Estimated by a model fitted to DFT

Fm-3m LuN(100) on P21/c Pb2O3(10-1); estimated r2SCAN+rVV10; work of separation: 1.8 J/m²
tungsten(110) (Im-3m)/bismuth telluride (0001) (R-3m) junction; estimated r2SCAN+rVV10 (remark: this method failed a lab check: work of separation); work of separation: 1.9 J/m²
zirconium monosulfide (001) (P4/nmm)/Nb$_{5}$B$_{6}$(010) (Cmmm) junction; estimated r2SCAN+rVV10; work of separation: 2.6 J/m²
potassium(110) (Im-3m)/gallium oxide (01-12) (R-3c) junction; estimated r2SCAN+rVV10 (remark: this method failed a lab check: work of separation); work of separation: 0.9 J/m²